Estimates for ideal, clean interfaces

compound, theory, remark, work of separation [J/m²]
Nb₃Si₂ (100) with a HfN (100) overlayer, ML-estimated r²SCAN+rVV10, -, 2.53
Mg₂SiO₄ (100) with an YB₂ (112̄0) overlayer, ML-estimated r²SCAN+rVV10, this method failed a lab check: work of separation, 1.95
W(110) on Zr-ended SrZrO3(010) (orthorhombic perovskite structure), ML-estimated r²SCAN+rVV10, this method failed a lab check: a work of adhesion's change between two substrates, 1.86
P-6m2 NbN(10-11) on Pm-3m LaPb3(110), ML-estimated r²SCAN+rVV10, -, 2.17
SrSe (100) with a TmTl (110) overlayer, ML-estimated r²SCAN+rVV10, this method failed a lab check: work of separation, 0.78
SrTiN₂ (001) with an As₂Te₃ (100) overlayer, ML-estimated r²SCAN+rVV10, -, 0.37
TbTe (100) with a Ti₃SiC₂ (0001) overlayer, ML-estimated r²SCAN+rVV10, -, 2.29
P63/mmc RhTe(10-10) on C2/m HgCdO2(100), ML-estimated r²SCAN+rVV10, this method failed a lab check: work of separation, 0.45
Pt₃Ge (101) with a LaPt₂ (111) overlayer, ML-estimated r²SCAN+rVV10, -, 3.69
Im-3m W(110) on Fm-3m K2PdCl6(111), ML-estimated r²SCAN+rVV10, this method failed a lab check: work of separation, 1.77
NdOCl (001) with a HoRh (111) overlayer, ML-estimated r²SCAN+rVV10, this method failed a lab check: work of separation, 0.77
Pna21 CdP2(100) on Cmcm Ta3N5(110), ML-estimated r²SCAN+rVV10, -, 1.01
PdCoO₂ (011̄2) with a TiRu (110) overlayer, ML-estimated r²SCAN+rVV10, -, 3.7
Mg (0001) with a Fe₃Al (110) overlayer, ML-estimated r²SCAN+rVV10, -, 2.13
tetragonal ZrO₂ (100) with a WSi₂ (101) overlayer, ML-estimated r²SCAN+rVV10, this method failed a lab check: work of separation, 1.27
CuSbS₂ (001) with a SnS₂ (0001) overlayer, ML-estimated r²SCAN+rVV10, -, 0.37